Values estimated by a neural network for known or invented materials.

1. tetragonal Ca$_2$Pd$_5$Sc (I4/mmm): ML-r2SCAN lowest plasma frequency 4.00 eV
2. orthorhombic MgAlSi$_2$ (Cmmm): ML-r2SCAN lowest plasma frequency 5.69 eV